β-Al₀.₇₅In₀.₅Ga₀.₇₅O₃/β-Ga₁.₇₅Al₀.₂₅O₃ heterostructure (substrate: β-Al₀.₅In₀.₂₅Ga₁.₂₅O₃(2̄01))
functional: an ML model of a dielectric-dependent hybrid + spin-orbit coupling
remark: this method failed a lab check
hole barrier from the first layer into the second: 0.28 eV

Ca4YAl2Fe3Ir6 (Amm2), (001) surface
functional: an ML model of the study of adsorption in HSE06+D4 (starting from r2SCAN's structures)
adsorption energy of S by HSE06+D4: -2.96 eV

ZnTh2Nd2O8 (R-3m)
functional: ML-HSE
remark: 4f levels left out
estimated band gap: 4.58 eV

KNbTeO6 (Ima2)
functional: ML-r²SCAN
electron effective mass: 1.17 electron masses

monoclinic Hf2 Se10 W3 (P2/c)
functional: ML-r2SCAN+rVV10, quasi-harmonic to first order
mean linear thermal expansion at 300 K by r2SCAN: 8.7 10⁻⁶/K

I-42m Cu2WS4(001) on I41/a CaMoO4(001)
functional: ML-r2SCAN+rVV10
remark: this method failed a lab check
work of separation: 0.36 J/m²

trigonal Cu5 F4 K2 Pd1 (P3̄m1)
functional: ML-r²SCAN
plasma energy in r2SCAN: 2.64 eV

trigonal I1 Nb1 O6 Sr1 (P312)
functional: ML-r²SCAN
mean lattice thermal conductivity with one isotope of each element at 300 K by the Boltzmann equation in r2SCAN: 2.34 W/(m K)

amorphous silicon germanium strontium oxide (Si₀.₄₇Ge₀.₄₂Sr₀.₁₁O₁.₈₉)
functional: ML-r2SCAN+rVV10
remark: a learned potential made the glass
Young's modulus: 57 GPa

Ti2Pt2SSi (Pm), Ti vacancy
functional: ML-DD-RSH-CAM
remark: further charges may be stable
transition level above valence band (+1/0): 0.34 eV

P63/mmc PtSb(10-10) on Pnma LaRhO3(001)
functional: ML-r2SCAN+rVV10
remark: this method failed a lab check
work of separation: 1.32 J/m²

monoclinic C₆H₄BrCu₂N₅ (Cc), S on the N site
functional: ML-HSE
remark: further charges may be stable
transition level above valence band (+1/0): 1.28 eV

trigonal Fe21 Mn3 Ni5 P1 (P3m1)
functional: ML-r²SCAN
bulk modulus: 157 GPa

Zn(0001)/rutile-structured SnO₂(100) stack
functional: ML-r2SCAN+rVV10
remark: this method failed a lab check
work of separation: 0.72 J/m²

InAs/In₀.₃₇₅Al₀.₆₂₅As₀.₉₃₇₅P₀.₀₆₂₅ heterostructure (substrate: GaSb(110))
functional: ML-HSE06 + spin-orbit coupling
remark: this method failed a lab check
hole barrier from the first layer into the second: 0.12 eV

amorphous Hf₂₀.₈Sr₁₄.₂Al₉.₃O₂₇.₉N₂₇.₉
functional: ML-r2SCAN+rVV10
remark: a learned potential made the glass
Young's modulus: 104 GPa

RhPdZnSc (P4mm), neutral Sc vacancy, Sc-rich
functional: ML-r²SCAN
formation energy: 3.17 eV

tetragonal Cu1 In1 S4 Sn1 (P4₁22), Mg on the In site
functional: an ML model of the study of a defect (r2SCAN, against HSE06's band edges)
remark: further charges may be stable
defect's formation energy in mid-gap, under the growth that favours it: 0.41 eV

rhombohedral As3 H4 N8 P1 (R3̄m)
functional: ML-r²SCAN
formation energy: 0.03 eV per atom

triclinic Au3 Ga5 In5 Pt2 Sr5 (P1)
functional: ML-r²SCAN
plasma frequency: 3.67 eV

orthorhombic Al10 As2 C7 N2 Na2 (Cmcm), C-site vacancy
functional: ML-DD-RSH-CAM
remark: further charges may be stable
transition level above valence band (+1/0): 0.97 eV

amorphous Si-Al-Sr-O (cation ratio Si:Al:Sr = 87:8:5)
functional: ML-r2SCAN with HSE06's shift
remark: a learned potential made the glass; this method failed a lab check
estimated Tauc gap: 7.22 eV

hexagonal F1 In1 Li3 (P6̄m2)
functional: ML-HSE
estimated band gap: 0.00 eV

orthorhombic Ba2 Er2 Ge2 O11 Te1 (Pnma), (100) surface
functional: ML-r²SCAN
surface energy: 0.81 J/m²